Machine-learning estimates, not calculations

the CaAg(111)/Au(100) interface was studied in ML-predicted r2SCAN+rVV10, where its interfacial work of separation equals 2.54 J/m2. Within ML-predicted r2SCAN+rVV10, the Ti<sub>8</sub>C<sub>5</sub>(01-12)/CoGa<sub>3</sub>(001) interface is found to have an interfacial work of separation of 3.09 J/m2. an Y(0001)/MoN(0001) stack was studied in ML-predicted r2SCAN+rVV10 (remark: this method has passed no lab check, and failed one on pairs that react), where its interfacial work of separation equals 4.48 J/m2. Within ML-predicted r2SCAN+rVV10, I4/mcm TiSb2(101) on I-42d MgGeP2(110) (remark: this method failed a lab check: work of separation) is found to have an interfacial work of separation of 1.19 J/m2. Within ML-predicted r2SCAN+rVV10, the Ag(111)/LiCl(100) interface (remark: this method failed a lab check: work of separation) is found to have an interfacial work of separation of 0.38 J/m2. Within ML-predicted r2SCAN+rVV10, R-3m Bi3Se4(0001) on Pnnm Bi2O2S(110) (remark: this method failed a lab check: work of separation) is found to have an interfacial work of separation of 0.24 J/m2. Within ML-predicted r2SCAN+rVV10, the Cu(110)/NbC(100) interface is found to have an interfacial work of separation of 2.24 J/m2. Within ML-predicted r2SCAN+rVV10, Im-3m Cr(110) on Pm-3n Mo3Si(100) is found to have an interfacial work of separation of 4.43 J/m2.